Estimates, from a fitted model

It is well established that the ML-estimated high-frequency permittivity of Ca0.83Sn0.17Se is 9.